Rough figures, taken from calculations and perturbed at random.

In approximate r²SCAN, the E_mig along [0 0 1] associated with vacancy-mediated Si diffusion on the Sn sublattice in rutile SnO₂ (q = -4) is 2.2 eV.
System: Ag migration by the interstitial mechanism in GeO2 (P3121, α-quartz, charge +1); functional: approximate HSE; E_mig along [0 0 1]: 0.5 eV.
Within approximate HSE, the migration energy in the (0 0 1) plane for Mn diffusing interstitially in rhombohedral LiTaO₃ (q = +3, unpaired electrons: 4) comes to 1.44 eV.
The approximate r²SCAN result for the migration energy in the (0 0 1) plane of Mg migration by the interstitial mechanism in BN (P63/mmc, hexagonal, charge +2) is about 0.93 eV.
Note that the approximate r²SCAN 3D migration energy barrier Em for vacancy-mediated Ta diffusion on the Co sublattice in hcp Co is about 0.72 eV.
With approximate r²SCAN, the 3D migration energy barrier Em for Ru migration by the interstitial mechanism in SrTiO3 (I4/mcm, tetragonal, charge +4, unpaired electrons: 2) (remark: The search reached its limit of time before it had tried every likely hop, so a lower path is likelier than usual; The test that the top is a first-order saddle didn't settle) is about 0.19 eV.
Density functional theory with approximate HSE puts the migration energy in the (0 0 1) plane for Ta migration by the interstitial mechanism in AlN (P63mc, wurtzite, charge +2, unpaired electrons: 1) at 1.5 eV.
The entry for Fe diffusing interstitially in α-quartz SiO₂ (q = +2, unpaired electrons: 4) records the approximate HSE E_mig along [0 0 1] as about 0.3 eV.
For the 3D migration energy barrier Em for Zr migration by the vacancy mechanism in Rh (Fm-3m, fcc, on Rh's site, paired with a vacancy of Rh), the approximate r²SCAN value is 2.61 eV.
The predicted 3D migration energy barrier Em for Sn migration by the interstitial mechanism in TiO2 (I41/amd, anatase, charge +4) (remark: In r2SCAN a form with the displaced host atom further from the guest, or the host further rearranged, lies up to 0.2 eV below the lowest compact form), using approximate r²SCAN, is about 1.9 eV.
Approximate r²SCAN puts the migration energy in the (1 0 0) plane for Co migration by the interstitial mechanism in ZrO2 (P21/c, monoclinic, charge +3, unpaired electrons: 2) (remark: If the spin changes on the way, to 4 unpaired electrons, the barrier in r2SCAN could be as low as 2.93 eV) at 3.80 eV.
The value we adopt for the approximate HSE 3D migration energy barrier Em of Be migration by the interstitial mechanism in In2O3 (Ia-3, bixbyite, charge +2) is 2.0 eV.
Approximate r²SCAN E_mig along [0 1 0] for W diffusing interstitially in orthorhombic YF₃ (q = +2, unpaired electrons: 2): about 1.52 eV.
The E_mig along [1 2 1̄] for S migration by the interstitial mechanism in LaAlO3 (R-3c, rhombohedral, charge +2), according to approximate HSE, is about 2.1 eV.
The 3D migration energy barrier Em that approximate r²SCAN assigns to Sn diffusing interstitially in garnet Y₃Al₅O₁₂ (q = +4) (remark: r2SCAN's barrier changed by -0.30 eV from the smaller supercell to the larger, so it may not be converged in the cell's size; In r2SCAN a form with the displaced host atom further from the guest, or the host further rearranged, lies up to 0.2 eV below the lowest compact form) is 2.34 eV.
